Surrogate-model predictions

estimated r²SCAN+rVV10 gives cubic Ca(110) on an orthorhombic CdP2(100) substrate (remark: this method failed a lab check: work of separation) a work of separation of 1.71 J/m². estimated r²SCAN+rVV10 predicts that Im-3m W(100) on Pm-3m TiIr3(100) has a work of separation of 6.36 J/m². estimated r²SCAN+rVV10 gives Cmcm VB(010) on P42/mnm RuO2(110) a work of separation of 4.45 J/m². estimated r²SCAN+rVV10 predicts that body-centered cubic Nb(111) on a hexagonal WN(10-12) substrate has a work of separation of 5.13 J/m². estimated r²SCAN+rVV10 predicts that cubic YH2(111) on an α-Li2O(111) substrate (remark: this method failed a lab check: work of separation) has a work of separation of 0.34 J/m². estimated r²SCAN+rVV10 predicts that α-Al(111) on a rhombohedral RbTmO2(0001) substrate (remark: this method failed a lab check: work of separation) has a work of separation of 0.33 J/m². estimated r²SCAN+rVV10 predicts that tetragonal Th2N2Te(102) on a trigonal ThCu2P2(10-11) substrate has a work of separation of 0.96 J/m². estimated r²SCAN+rVV10 gives cubic ScS(100) on a cubic TiRu(111) substrate a work of separation of 2.79 J/m². estimated r²SCAN+rVV10 predicts that CdI2-type PdTe2(0001) on a NaCl-type ThP(100) substrate has a work of separation of 1.22 J/m². estimated r²SCAN+rVV10 predicts that tetragonal HfH2(101) on a hexagonal Nb3S4(10-10) substrate has a work of separation of 1.45 J/m². estimated r²SCAN+rVV10 gives hexagonal Re(10-10) on a cubic TiW(100) [bcc (100)] substrate a work of separation of 4.94 J/m². estimated r²SCAN+rVV10 gives Y-terminated aluminium diboride-structured YB2(11−21) with a Pt(001) overlayer (remark: this method has passed no lab check, and failed one on pairs that react) a work of separation of 4.15 J/m². estimated r²SCAN+rVV10 gives cubic RhSi(110) on a tetragonal CaO2(001) substrate (remark: this method failed a lab check: work of separation) a work of separation of 3.41 J/m². estimated r²SCAN+rVV10 predicts that calcite-structured MgCO3(10−14) with a Na(110) overlayer (remark: this method failed a lab check: a work of adhesion's change between two substrates) has a work of separation of 0.52 J/m². estimated r²SCAN+rVV10 predicts that tetragonal Sn(110) on a body-centered cubic Nb(100) substrate has a work of separation of 3.25 J/m². estimated r²SCAN+rVV10 gives orthorhombic Sr3As4(010) on a trigonal TiS2(0001) substrate a work of separation of 0.78 J/m².